Estimates for ideal, clean interfaces

With ML-predicted r2SCAN+rVV10, we obtain for PbSe(110) grown on SrCaGe(100) a work per unit area to separate the interface into two free surfaces of 1.08 J m-2.
Calculations on Pt₂Si₃(0001) grown on Ta₅Ge₃(110) with ML-predicted r2SCAN+rVV10 yield a work per unit area to separate the interface into two free surfaces of 3.72 J m-2.